Estimates for ideal, clean interfaces

P-3m1 Ta2C(0001) on Pnma BaCO3(001) / ML-r²SCAN+rVV10 (remark: this method failed a lab check: work of separation) / work of separation 0.54 J/m²